Approximate values from a learned model for materials that may not exist:

ML-r2SCAN meta-GGA gives a stack with Cs oxide between amorphous SiO2 and amorphous HfO2 (remark: a learned potential made the glass; this method failed a lab check; the HfO2 is largely crystalline) a threshold shift of -2.185 V.
ML-r2SCAN meta-GGA gives a stack with a mixed oxide of vanadium (75%) and zirconium (25%) between amorphous SiO2 and amorphous HfO2 (remark: a learned potential made the glass; this method failed a lab check; the HfO2 is largely crystalline) a threshold shift of -0.192 V.
ML-r2SCAN meta-GGA gives a stack with a mixed oxide of radium (75%) and polonium (25%) between amorphous SiO2 and amorphous HfO2 (remark: a learned potential made the glass; this method failed a lab check; the HfO2 is largely crystalline) a threshold shift of -1.387 V.
ML-r2SCAN meta-GGA predicts that amorphous SiO2/HfO2 with an oxide layer of 50% In and 50% Sc (remark: a learned potential made the glass; this method failed a lab check; the HfO2 is largely crystalline) has a threshold shift of -0.121 V.
ML-r2SCAN meta-GGA predicts that amorphous SiO2/HfO2 with a mixed-oxide dipole layer (50% Ca, 50% Yb, 3.6×10¹⁴ cations/cm²) (remark: a learned potential made the glass; this method failed a lab check; the HfO2 is largely crystalline) has a threshold shift of -0.602 V.
ML-r2SCAN meta-GGA gives amorphous SiO2/HfO2 with a mixed-oxide dipole layer (50% Ge, 50% Zr, 3.6×10¹⁴ cations/cm²) (remark: a learned potential made the glass; this method failed a lab check; the HfO2 is largely crystalline) a threshold shift of -0.083 V.
ML-r2SCAN meta-GGA gives a stack with a mixed oxide of indium (75%) and molybdenum (25%) between amorphous SiO2 and amorphous HfO2 (remark: a learned potential made the glass; this method failed a lab check; the HfO2 is largely crystalline) a threshold shift of -0.157 V.
ML-r2SCAN meta-GGA predicts that a stack with a mixed oxide of gadolinium (50%) and protactinium (50%) between amorphous SiO2 and amorphous HfO2 (remark: a learned potential made the glass; this method failed a lab check; the HfO2 is largely crystalline) has a threshold shift of -0.219 V.
ML-r2SCAN meta-GGA predicts that amorphous SiO2/HfO2 with an oxide layer of 75% Sn and 25% Ga (remark: a learned potential made the glass; this method failed a lab check; the HfO2 is largely crystalline) has a threshold shift of 0.019 V.
ML-r2SCAN meta-GGA predicts that a stack with a mixed oxide of technetium (75%) and gallium (25%) between amorphous SiO2 and amorphous HfO2 (remark: a learned potential made the glass; this method failed a lab check; the HfO2 is largely crystalline) has a threshold shift of -0.117 V.
ML-r2SCAN meta-GGA gives amorphous SiO2/HfO2 with an oxide layer of 50% C and 50% Nd (remark: a learned potential made the glass; this method failed a lab check; the HfO2 is largely crystalline) a threshold shift of -0.540 V.
ML-r2SCAN meta-GGA predicts that a stack with a mixed oxide of dysprosium (75%) and mercury (25%) between amorphous SiO2 and amorphous HfO2 (remark: a learned potential made the glass; this method failed a lab check; the HfO2 is largely crystalline) has a threshold shift of -0.661 V.
ML-r2SCAN meta-GGA predicts that a stack with a mixed oxide of aluminum (75%) and gadolinium (25%) between amorphous SiO2 and amorphous HfO2 (remark: a learned potential made the glass; this method failed a lab check; the HfO2 is largely crystalline) has a threshold shift of -0.046 V.
ML-r2SCAN meta-GGA gives a stack with a mixed oxide of cesium (75%) and barium (25%) between amorphous SiO2 and amorphous HfO2 (remark: a learned potential made the glass; this method failed a lab check; the HfO2 is largely crystalline) a threshold shift of -2.076 V.
ML-r2SCAN meta-GGA gives a stack with a mixed oxide of barium (50%) and lanthanum (50%) between amorphous SiO2 and amorphous HfO2 (remark: a learned potential made the glass; this method failed a lab check; the HfO2 is largely crystalline) a threshold shift of -1.063 V.
ML-r2SCAN meta-GGA gives amorphous SiO2/HfO2 with an oxide layer of Zr, at 10.9×10¹⁴ cations/cm² (remark: a learned potential made the glass; this method failed a lab check; the HfO2 is largely crystalline) a threshold shift of -0.091 V.